{"compound": "melt-quenched amorphous Sn0.39In0.38Mg0.13W0.1O1.78", "method": "ML-r²SCAN", "remark": "a learned potential made the glass", "static dielectric constant": 15.4}
{"compound": "amorphous Zr93La7 oxide", "method": "ML-r²SCAN", "remark": "a learned potential made the glass", "static dielectric constant": 24.4}
{"compound": "amorphous As52S28Te20", "method": "ML-r²SCAN", "remark": "a learned potential made the glass", "static dielectric constant": 14.7}
{"compound": "melt-quenched amorphous Se0.42Ge0.23S0.21Te0.14", "method": "ML-r²SCAN", "remark": "a learned potential made the glass", "static dielectric constant": 8.8}
{"compound": "melt-quenched amorphous Al0.59Si0.41O1.71", "method": "ML-r²SCAN", "remark": "a learned potential made the glass", "static dielectric constant": 6.28}
{"compound": "amorphous Ge35As22Se43", "method": "ML-r²SCAN", "remark": "a learned potential made the glass", "static dielectric constant": 14.7}
{"compound": "melt-quenched amorphous Al0.63Hf0.17Si0.14In0.06O1.66", "method": "ML-r²SCAN", "remark": "a learned potential made the glass", "static dielectric constant": 9.9}
{"compound": "amorphous Si36B24Sr24Ti16 oxide", "method": "ML-r²SCAN", "remark": "a learned potential made the glass", "static dielectric constant": 8.3}
{"compound": "amorphous Ti80Y20 oxide", "method": "ML-r²SCAN", "remark": "a learned potential made the glass", "static dielectric constant": 28.9}
{"compound": "melt-quenched amorphous Ge0.46S0.34Sb0.2", "method": "ML-r²SCAN", "remark": "a learned potential made the glass", "static dielectric constant": 23.6}
{"compound": "melt-quenched amorphous aluminum tungsten silicon oxynitride (W/(Al+W+Si) = 0.25, Si/(Al+W+Si) = 0.19, N/(N+O) = 0.5)", "method": "ML-r²SCAN", "remark": "a learned potential made the glass", "static dielectric constant": 11.2}
{"compound": "amorphous In57Zn30W7Sb6 oxide", "method": "ML-r²SCAN", "remark": "a learned potential made the glass", "static dielectric constant": 16.4}
{"compound": "melt-quenched amorphous lanthanum hafnium silicon oxynitride (Hf/(La+Hf+Si) = 0.3, Si/(La+Hf+Si) = 0.09, N/(N+O) = 0.47)", "method": "ML-r²SCAN", "remark": "a learned potential made the glass", "static dielectric constant": 25.1}
{"compound": "amorphous Hf56Ba44 oxynitride with 40% N", "method": "ML-r²SCAN", "remark": "a learned potential made the glass", "static dielectric constant": 17.1}
{"compound": "melt-quenched amorphous Hf0.48Ta0.29Sc0.23O2.03", "method": "ML-r²SCAN", "remark": "a learned potential made the glass", "static dielectric constant": 19.6}
{"compound": "melt-quenched amorphous Si0.49W0.26Al0.25O2.13", "method": "ML-r²SCAN", "remark": "a learned potential made the glass", "static dielectric constant": 5.46}